Values estimated by a neural network for real and hypothetical materials (not first-principles results).

* amorphous Sb6Te65Se29: ML-r²SCAN+rVV10 (remark: a learned potential made the glass) ρ 5.47 g/cm^3
* amorphous Zn35Hf34Sn31 oxide: ML-r²SCAN+rVV10 (remark: a learned potential made the glass) ρ 7.43 g/cm^3
* glassy Hf-Al-Ca-O-N (cation ratio Hf:Al:Ca = 63:20:17, N/(N+O) = 0.38): ML-r²SCAN+rVV10 (remark: a learned potential made the glass) ρ 7.61 g/cm^3
* glassy titanium tellurium oxide (Te/(Ti+Te) = 0.44): ML-r²SCAN+rVV10 (remark: a learned potential made the glass) ρ 4.68 g/cm^3
* glassy Al-Hf-Si-O-N (cation ratio Al:Hf:Si = 40:33:27, N/(N+O) = 0.17): ML-r²SCAN+rVV10 (remark: a learned potential made the glass) ρ 5.41 g/cm^3
* amorphous Li39As32Ga29 oxide: ML-r²SCAN+rVV10 (remark: a learned potential made the glass) ρ 4.08 g/cm^3
* melt-quenched amorphous Zr–Y (84 at.% Zr and 16 at.% Y): ML-r2SCAN (remark: a learned potential made the glass) ρ 6.14 g/cm^3
* glassy In–Ge–Te–Se (7 at.% In, 11 at.% Ge, 59 at.% Te and 23 at.% Se): ML-r²SCAN+rVV10 (remark: a learned potential made the glass) ρ 5.35 g/cm^3
* glassy TeAlTiOx (Te:Al:Ti = 57:37:6): ML-r²SCAN+rVV10 (remark: a learned potential made the glass) ρ 4.69 g/cm^3
* glassy Si–Te–Se–S (23 at.% Si, 8 at.% Te, 10 at.% Se and 59 at.% S): ML-r²SCAN+rVV10 (remark: a learned potential made the glass) ρ 2.50 g/cm^3
* glassy BSiNaGeOx (B:Si:Na:Ge = 39:31:19:11): ML-r²SCAN+rVV10 (remark: a learned potential made the glass) ρ 2.40 g/cm^3
* glassy Ge–Sb–Te (36 at.% Ge, 42 at.% Sb and 22 at.% Te): ML-r²SCAN+rVV10 (remark: a learned potential made the glass) ρ 5.80 g/cm^3